* V5Ni8Ge2P8 (Amm2): ML-r²SCAN product of electrical resistivity ρ and carrier mean free path λ 39 ×10⁻¹⁶ Ω m²
* BaZn2MgSi (barium zinc magnesium silicide) (Imm2): ML-r²SCAN product of electrical resistivity ρ and carrier mean free path λ 22 ×10⁻¹⁶ Ω m²
* LuNiBN (P4/nmm): ML-r²SCAN product of electrical resistivity ρ and carrier mean free path λ 12 ×10⁻¹⁶ Ω m²
* YFe4Sn (F-43m): ML-r²SCAN product of electrical resistivity ρ and carrier mean free path λ 18 ×10⁻¹⁶ Ω m²
* Sr2Ga2NiSn10Pd4 (R3m): ML-r²SCAN product of electrical resistivity ρ and carrier mean free path λ 23 ×10⁻¹⁶ Ω m²
* Ca2Cu6P5 (calcium copper phosphide) (I4/mmm): ML-r²SCAN product of electrical resistivity ρ and carrier mean free path λ 30 ×10⁻¹⁶ Ω m²
* Pd6AuIn2 (C2/m): ML-r²SCAN product of electrical resistivity ρ and carrier mean free path λ 12 ×10⁻¹⁶ Ω m²
* CoIrGaAl intermetallic (F-43m): ML-r²SCAN product of electrical resistivity ρ and carrier mean free path λ 17 ×10⁻¹⁶ Ω m²
* Nb6Ga4Co7Ge4Ru (I4/mmm): ML-r²SCAN product of electrical resistivity ρ and carrier mean free path λ 29 ×10⁻¹⁶ Ω m²
* LaWSn3 (I4mm): ML-r²SCAN product of electrical resistivity ρ and carrier mean free path λ 25 ×10⁻¹⁶ Ω m²
* Sc7In5Cu2Ag2Ir7 (P312): ML-r²SCAN product of electrical resistivity ρ and carrier mean free path λ 21 ×10⁻¹⁶ Ω m²
* TaPd6Au5 intermetallic (Cmmm): ML-r²SCAN product of electrical resistivity ρ and carrier mean free path λ 18 ×10⁻¹⁶ Ω m²
* Ca6Al14Ag2P6Ru3 (P4/mbm): ML-r²SCAN product of electrical resistivity ρ and carrier mean free path λ 36 ×10⁻¹⁶ Ω m²
* Ba3InCoNi3Pd5 (P2_1/m): ML-r²SCAN product of electrical resistivity ρ and carrier mean free path λ 32 ×10⁻¹⁶ Ω m²
* La8Al8CoSi3Ir9 (P4mm): ML-r²SCAN product of electrical resistivity ρ and carrier mean free path λ 29 ×10⁻¹⁶ Ω m²
* Ti2Fe2CoPtIn2 (P-4m2): ML-r²SCAN product of electrical resistivity ρ and carrier mean free path λ 22 ×10⁻¹⁶ Ω m²